Sr2Ni10H (Cmmm) by ML-DFT (PBEsol) → bulk modulus 134 GPa
Nb4Au (Fmmm) by ML-r2SCAN meta-GGA → bulk modulus 180 GPa